formula; symmetry; system; theory; remark; result
CsPb2BSe4; No. 146; (01-12) surface plane, from the bulk band edges; ML-HSE06 hybrid DFT; -; VBM depth below vacuum 4.94 eV
Cs3Np2Tl3F14; No. 2; -; ML-r2SCAN meta-GGA; -; ΔHf -3.22 eV atom⁻¹
Mo6OsGe; No. 200; (100) surface plane; ML-r2SCAN meta-GGA; -; surface energy σ 2.73 J/m²
Ca2YAgO4; No. 10; -; ML-r2SCAN meta-GGA; -; ε_inf 4.13
amorphous Al23La10Ti67 alloy; -; -; ML-r2SCAN meta-GGA; "a learned potential made the glass; the modulus is about 15% above a fully relaxed glass's"; Young's modulus E 85 GPa
Tc in Cu at 550 K; -; -; ML-r2SCAN meta-GGA; -; ΔG_seg (bulk → GB) -0.30 eV
Ti9Ni4W3; No. 9; V_Ni[0] center, Ni-rich; ML-r2SCAN meta-GGA; -; formation enthalpy 2.15 eV
Hf6Au2C; No. 2; (100) surface plane; an ML model of the study of adsorption in HSE06 (starting from r2SCAN's structures); -; hybrid-DFT (HSE06) adsorption energy for *H -1.17 eV
La7Fe3NiGe7; No. 39; (010) surface plane; ML-r2SCAN meta-GGA; -; surface energy σ 0.92 J/m²
Lu2CdO4; No. 227; -; ML-r2SCAN meta-GGA; without LO-TO splitting; top zone-centre optical mode 589 cm-1
Re(0001) on ThO2(111) (fluorite structure); -; -; ML-r2SCAN+rVV10 with HSE06 band edges; -; ΦBn 2.26 eV
NbFe14V; Cmmm; neutral Fe vacancy, Fe-rich; ML-r2SCAN meta-GGA; -; formation enthalpy 1.88 eV
orthorhombic AuSn4(010) deposited on orthorhombic FeP2(101); -; -; ML-r2SCAN+rVV10; this method failed a lab check; interfacial work of separation 1.67 J/m²
Sr3Cu6PtSe8; No. 12; -; ML-r2SCAN+rVV10; -; modulus of rigidity 22.7 GPa
HoSc3Ga2O10; No. 5; -; ML-r2SCAN and HSE06; -; static relative permittivity 15.3
HfIr3/Si(111) stack, with segregated Al; -; -; ML-r2SCAN with HSE06 band edges; this method failed a lab check; ΦBn 0.63 eV
PrNdTl2Te4; No. 71; -; ML-r2SCAN meta-GGA; -; mh* 0.268 m_0
InScO3; No. 162; -; ML-r2SCAN meta-GGA; -; ε_inf 4.24
LaRhPdGe2; I-4m2; -; ML-r2SCAN meta-GGA; -; ΔHf -0.88 eV atom⁻¹
a-In8Te92; -; -; ML-r2SCAN+rVV10; a learned potential made the glass; ρ 5.79 g/cm³
a-Sr0.51Si0.39Y0.1O1.44; -; -; ML-HSE06 hybrid DFT; a learned potential made the glass; predicted gap with tail states 5.14 eV
Au2Pd2Rh; No. 71; -; ML-r2SCAN meta-GGA; -; bulk modulus B0 178 GPa
SrCaY6Mg8; No. 194; -; ML-r2SCAN meta-GGA; -; bulk modulus B0 37.4 GPa
CrB-type NiB(010) deposited on cubic PbS(100); -; -; ML-r2SCAN+rVV10; this method failed a lab check; interfacial work of separation 1.02 J/m²
C11H7N5; No. 9; -; ML-evGW0; -; predicted band gap 5.22 eV
Fm-3m Al(100) on P42/mnm MgF2(110); -; -; ML-r2SCAN+rVV10 with HSE06 band edges; this method failed a lab check; ΦBn 2.31 eV
AgSbSe2; P4/mmm; (210) surface; ML-r2SCAN+rVV10; -; WF 4.67 eV
ZnxMg1−xS (x = 0.1875)/GaAs, (001) orientation, at the in-plane lattice constant of GaAs; -; -; ML-HSE06 with spin–orbit coupling; this method failed a lab check; barrier height for holes going from Zn0.1875Mg0.8125S to GaAs -2.27 eV
tetragonal Ba2SnO4(001)/rhombohedral CuAlO2(01-12) heterointerface; -; -; ML-r2SCAN+rVV10 with HSE06 band edges; -; barrier height for holes going from Ba2SnO4 to CuAlO2 -1.41 eV
TiSn7O16; No. 71; Cr_Sn center; ML-HSE06 hybrid DFT; further charges may be stable; (+/0) CTL above the VBM 0.58 eV
Sm3Nb2Ga9Si4Ge; C2/m; -; ML-r2SCAN meta-GGA; -; ħω_p 3.20 eV
antimony selenobromide (SbSeBr); No. 62; -; ML-HSE06+D3; -; ΔHf -0.47 eV atom⁻¹